Q: What does ML-HSE06 on a learned potential's paths give for C hopping between interstitial positions in CO6Zr2 [#14] (ion charge: 1, path: the easiest)?
A: The diffusion barrier is 1.1 eV.

Task: estimate the ML-HSE06 on a learned potential's paths result for Zn diffusion via vacancies in BiO6PZn2 [#62] (ion charge: 2, path: the easiest).
Answer: diffusion barrier 1.1 eV

Q: What does ML-HSE06 on a learned potential's paths give for Ba migration by the vacancy mechanism in BaInO3 [R-3] (charge: 2, path: the easiest)?
A: The diffusion barrier is 1.3 eV.

Q: What does ML-HSE06 on a learned potential's paths give for Al diffusion via vacancies in AlInN2 [#156] (ion charge: 3, path: the easiest)?
A: The diffusion barrier is 2.6 eV.

Task: estimate the ML-r2SCAN+rVV10 on a learned potential's paths result for S hopping between interstitial positions in In2SSe2 [#160] (path: the easiest).
Answer: diffusion barrier 0.6 eV

Task: estimate the ML-r2SCAN on a learned potential's paths result for Ca diffusion via vacancies in Ca2HgN2 [#139] (ion charge: 3, path: the easiest).
Answer: diffusion barrier 1.4 eV

Task: estimate the ML-r2SCAN on a learned potential's paths result for Ba hopping between interstitial positions in barium calcium tantalate [#194] (ion charge: 2, path: the easiest).
Answer: diffusion barrier 0.5 eV

Q: What does ML-r2SCAN on a learned potential's paths give for Ba diffusion via vacancies in BaClO3 [#148] (ion charge: 2, path: the easiest)?
A: The diffusion barrier is 1.3 eV.

Q: What does ML-r2SCAN on a learned potential's paths give for Se hopping between interstitial positions in C5SeTi6 [#123] (path: the easiest)?
A: The diffusion barrier is 0.7 eV.

Task: estimate the ML-r2SCAN on a learned potential's paths result for Sr migration by the interstitial mechanism in Sr2Ta6O15(PuO3)2 [C2/m] (charge: 2, path: the easiest).
Answer: diffusion barrier 3.1 eV

Q: What does ML-r2SCAN+rVV10 on a learned potential's paths give for Te diffusion via vacancies in AgLiTe [#216] (ion charge: -2, path: the easiest)?
A: The diffusion barrier is 1.1 eV.

Task: estimate the ML-HSE06 on a learned potential's paths result for C diffusion via vacancies in B2C6Mg [#64] (path: the easiest).
Answer: diffusion barrier 1.6 eV

Task: estimate the ML-HSE06 on a learned potential's paths result for Ca diffusion via vacancies in CaPbTe2 [#123] (path: the easiest).
Answer: diffusion barrier 1.4 eV

Task: estimate the ML-r2SCAN on a learned potential's paths result for Ca diffusion via vacancies in Ca3S2Se [#164] (ion charge: 1, path: the easiest).
Answer: diffusion barrier 1.7 eV

Q: What does ML-r2SCAN on a learned potential's paths give for Al hopping between interstitial positions in Al3As4In [#215] (ion charge: 3, path: the easiest)?
A: The diffusion barrier is 1.4 eV.

Task: estimate the ML-HSE06 on a learned potential's paths result for O hopping between interstitial positions in silver niobium oxide [#227] (path: the easiest).
Answer: diffusion barrier 1.0 eV

Task: estimate the ML-HSE06 on a learned potential's paths result for Na migration by the vacancy mechanism in Na2AgPS4 [Pmn21] (charge: 2, path: the easiest).
Answer: diffusion barrier 0.3 eV

Task: estimate the ML-r2SCAN on a learned potential's paths result for B hopping between interstitial positions in B8Ru6Sn7 [#175] (path: the easiest).
Answer: diffusion barrier 1.1 eV

Task: estimate the ML-HSE06 on a learned potential's paths result for Ca diffusion via vacancies in As3CaFeNi2O12 [#74] (ion charge: 2, path: the easiest).
Answer: diffusion barrier 1.0 eV

Task: estimate the ML-HSE06 on a learned potential's paths result for Na migration by the vacancy mechanism in Ba2Na2NiO2Se2 [I4/mmm] (charge: 1, path: the easiest).
Answer: diffusion barrier 0.5 eV

Q: What does ML-r2SCAN on a learned potential's paths give for Cu diffusion via vacancies in CuOSbSe2Sr [#11] (ion charge: 1, path: the easiest)?
A: The diffusion barrier is 0.3 eV.

Task: estimate the ML-HSE06 on a learned potential's paths result for Ba diffusion via vacancies in Al2Ba3O5S [#123] (ion charge: 2, path: the easiest).
Answer: diffusion barrier 1.8 eV

Task: estimate the ML-HSE06 on a learned potential's paths result for Ca migration by the vacancy mechanism in CaBi2Se4 [C2/c] (charge: 2, path: the easiest).
Answer: diffusion barrier 1.2 eV

Task: estimate the ML-HSE06 on a learned potential's paths result for Ca diffusion via vacancies in CaLi2P2 [#139] (path: the easiest).
Answer: diffusion barrier 1.3 eV

Q: What does ML-r2SCAN on a learned potential's paths give for N diffusion via vacancies in Cu2Li9N6Ni2Rb [#187] (path: the easiest)?
A: The diffusion barrier is 1.5 eV.

Q: What does ML-r2SCAN on a learned potential's paths give for O migration by the vacancy mechanism in Mg2Cu3O5 [Cmmm] (charge: -2, path: the easiest)?
A: The diffusion barrier is 1.2 eV.

Q: What does ML-HSE06 on a learned potential's paths give for S hopping between interstitial positions in barium sulphide [#225] (path: the easiest)?
A: The diffusion barrier is 0.4 eV.

Q: What does ML-r2SCAN on a learned potential's paths give for O diffusion via vacancies in AcGeIrO6 [#163] (ion charge: -2, path: the easiest)?
A: The diffusion barrier is 1.1 eV.

Task: estimate the ML-r2SCAN+rVV10 on a learned potential's paths result for Mg hopping between interstitial positions in MgS2Sr [#160] (ion charge: 2, path: the easiest).
Answer: diffusion barrier 0.8 eV

Task: estimate the ML-r2SCAN on a learned potential's paths result for O hopping between interstitial positions in Ga3InO6 [#14] (path: the easiest).
Answer: diffusion barrier 1.0 eV

Task: estimate the ML-r2SCAN on a learned potential's paths result for Ag hopping between interstitial positions in elemental silver [#225] (path: the easiest).
Answer: diffusion barrier 0.0 eV

Task: estimate the ML-HSE06 on a learned potential's paths result for N migration by the vacancy mechanism in Mg2TaN3 [Cmc21] (charge: -3, path: the easiest).
Answer: diffusion barrier 1.7 eV